# Learned estimates of DFT results for known or invented materials

Pb(111) on LaPO$_4$(010) (monazite structure) / ML-r2SCAN+rVV10 (remark: this method failed a lab check) / W$_{sep}$: 0.3 J m⁻²
Li$_4$ThSe$_4$ (C2/m, no. 12) / ML-hybrid DFT (HSE06) / ion-clamped dielectric constant: 4.8